Estimates from a network trained on simulations (not first-principles results).

ML-r²SCAN+U shifted to the HSE06 gap run on BiInWO6 (Pna2_1) finished: 589 nm birefringence = 0.06
ML-r²SCAN+U shifted to the HSE06 gap run on CaVF6 (P-1) finished: 589 nm birefringence = 0.020
ML-r²SCAN shifted to the HSE06 gap run on SrZn2TiO6 (P1) finished: 589 nm birefringence = 0.17
ML-r²SCAN+U+rVV10 shifted to the HSE06 gap run on Rb2WBr5Cl (Fmm2) finished: 589 nm birefringence = 0.20
ML-r²SCAN+U shifted to the HSE06 gap run on Ba3Cr4Si4Sn2O21 (P-1) finished: 589 nm birefringence = 0.05
ML-r²SCAN+U shifted to the HSE06 gap run on Cu5Y2O2(PO4)4 (C2) finished: 589 nm birefringence = 0.11
ML-r²SCAN+rVV10 shifted to the HSE06 gap run on N12H12BrIO2 (P-1) finished: 589 nm birefringence = 0.3
ML-r²SCAN shifted to the HSE06 gap run on KRbBe2B2F12 (P2_1/m) finished: 589 nm birefringence = 0.0024
ML-r²SCAN+U shifted to the HSE06 gap run on Cs3Ce4Mn3O12 (Cm) finished: 589 nm birefringence = 0.12
ML-r²SCAN shifted to the HSE06 gap run on CuCd2IrO6 (I-4) finished: 589 nm birefringence = 1.0
ML-r²SCAN+rVV10 shifted to the HSE06 gap run on C15H11ClF3NO2S (P2_1) finished: 589 nm birefringence = 0.24
ML-r²SCAN shifted to the HSE06 gap run on Na2P2O3F6 (P3_121) finished: 589 nm birefringence = 0.014